Estimates from a network trained on simulations for possibly hypothetical materials (not calculations)

Calculations on P$_{6}$H$_{7}$C$_{6}$Cl$_{7}$O$_{2}$ (P2$_{1}$/c, No. 14) with ML-r2SCAN+rVV10, without spin-orbit coupling, averaged at 300 K, over all directions yield a direction-averaged hole mass of 6.5 m_e.